Crystal & Functional & Remark & Formation energy [eV/atom] \\
\hline
In–Al–Sn–Ba–O glass (14 at.% In, 10.5 at.% Al, 9.7 at.% Sn, 4.7 at.% Ba and 61 at.% O) & ML-r2SCAN+rVV10 & a learned potential made the glass & -2.29 \\
Hf–Al–Si–O glass (21.7 at.% Hf, 9.8 at.% Al, 3.5 at.% Si and 65 at.% O) & ML-r2SCAN+rVV10 & a learned potential made the glass & -3.51 \\
Sn–Ca–P–O–N glass (29.6 at.% Sn, 5.8 at.% Ca, 3.5 at.% P, 35.4 at.% O and 25.6 at.% N) & ML-r2SCAN+rVV10 & a learned potential made the glass & -1.30 \\
amorphous B46Al43Ti11 oxide & ML-r2SCAN+rVV10 & a learned potential made the glass & -2.90 \\
amorphous Si54Bi25B21 oxide & ML-r2SCAN+rVV10 & a learned potential made the glass & -2.50 \\
GeTeSe glass (atomic ratio Ge:Te:Se = 6:89:5) & ML-r2SCAN+rVV10 & a learned potential made the glass & 0.11 \\
non-crystalline Ta$_{3}$Ge & ML-r2SCAN+rVV10 & a learned potential made the glass & -0.06 \\
amorphous Si21Te51Se28 & ML-r2SCAN+rVV10 & a learned potential made the glass & -0.11 \\
Ta–Si–Ba–Zr–O glass (15.1 at.% Ta, 8.4 at.% Si, 8 at.% Ba, 2 at.% Zr and 66.5 at.% O) & ML-r2SCAN+rVV10 & a learned potential made the glass & -3.17 \\
Si–Al–Zr–B–O–N glass (16 at.% Si, 11.9 at.% Al, 7.8 at.% Zr, 5.3 at.% B, 30.7 at.% O and 28.4 at.% N) & ML-r2SCAN+rVV10 & a learned potential made the glass & -2.15 \\
Si–Sr–O–N glass (33.5 at.% Si, 7.4 at.% Sr, 28.4 at.% O and 30.7 at.% N) & ML-r2SCAN+rVV10 & a learned potential made the glass & -2.01 \\
amorphous Sn43Zn40Ta17 oxide & ML-r2SCAN+rVV10 & a learned potential made the glass & -1.99 \\